A fitted model's guesses for materials that may not exist (not simulated directly)

HfTiZnPd (P4mm)
functional: ML-r2SCAN
CIELAB lightness L*: 79.7

SnTiZn (P6_3/mmc, no. 194)
functional: ML-r2SCAN
CIELAB lightness L*: 74.9

C4InNb5V2 (C2, no. 5)
functional: ML-r2SCAN
CIELAB lightness L*: 77.5

P7Rh12Zr2 (P-3, no. 147)
functional: ML-r2SCAN
CIELAB lightness L*: 76.8

CaTiAl7Ga6Pd6 (Cm)
functional: ML-r2SCAN
CIELAB lightness L*: 81.3

La2NiSi3 (Imm2, no. 44)
functional: ML-r2SCAN
CIELAB lightness L*: 74.1

Pd4Pt8ScY3 (P4/mmm, no. 123)
functional: ML-r2SCAN
CIELAB lightness L*: 80.2

AlMn2Pd9 (P4/mmm, no. 123)
functional: ML-r2SCAN
CIELAB lightness L*: 81.9

HfRu3ScTi (P3m1, no. 156)
functional: ML-r2SCAN
CIELAB lightness L*: 78.4

MoNTi2 (Cmmm, no. 65)
functional: ML-r2SCAN
CIELAB lightness L*: 79.0

Y2TiAlN (P4/mmm)
functional: ML-r2SCAN
CIELAB lightness L*: 76.8

GaMgN2Ti4 (P-6m2, no. 187)
functional: ML-r2SCAN
CIELAB lightness L*: 76.4

Ge3PdSr2 (P6/mmm, no. 191)
functional: ML-r2SCAN
CIELAB lightness L*: 70.6

Ba2Ga3Rh2 (P2_1/c, no. 14)
functional: ML-r2SCAN
CIELAB lightness L*: 75.5

KPt6Y2 (P-3m1, no. 164)
functional: ML-r2SCAN
CIELAB lightness L*: 78.1

C3Cr6Mo5N5Sc3 (R3m, no. 160)
functional: ML-r2SCAN
CIELAB lightness L*: 77.9

Ag4As2Sr (R-3m, no. 166)
functional: ML-r2SCAN
CIELAB lightness L*: 75.6

AgPdY (C2/m, no. 12)
functional: ML-r2SCAN
CIELAB lightness L*: 72.8

AlAu9Mn2 (P4/mmm, no. 123)
functional: ML-r2SCAN
CIELAB lightness L*: 80.3

Ge3Ni3Ta2 (P4_2/mcm, no. 132)
functional: ML-r2SCAN
CIELAB lightness L*: 76.3

BTa (Cmcm, no. 63)
functional: ML-r2SCAN
CIELAB lightness L*: 77.1

Al3Au2H (R-3m, no. 166)
functional: ML-r2SCAN
CIELAB lightness L*: 78.5

Ga3V12Zn (Pmmm, no. 47)
functional: ML-r2SCAN
CIELAB lightness L*: 80.7

Ba4Ca4NiPt (I4/mmm, no. 139)
functional: ML-r2SCAN
CIELAB lightness L*: 78.5

C2GaSTi4 (P-6m2, no. 187)
functional: ML-r2SCAN
CIELAB lightness L*: 74.8

Ge2Sc5Si (I4/mcm, no. 140)
functional: ML-r2SCAN
CIELAB lightness L*: 73.8

AgCa2Pd2 (C2/c, no. 15)
functional: ML-r2SCAN
CIELAB lightness L*: 76.4

AgScZn3 (P-3m1, no. 164)
functional: ML-r2SCAN
CIELAB lightness L*: 78.7

AcLa3Ru4S14 (P6_3/mmc, no. 194)
functional: ML-r2SCAN
CIELAB lightness L*: 64.5

Be2Fe7Ni8W2 (Cmmm, no. 65)
functional: ML-r2SCAN
CIELAB lightness L*: 81.6

BaCrSnY2Zn (Imm2, no. 44)
functional: ML-r2SCAN
CIELAB lightness L*: 74.5

NTi (P-6m2, no. 187)
functional: ML-r2SCAN
CIELAB lightness L*: 73.4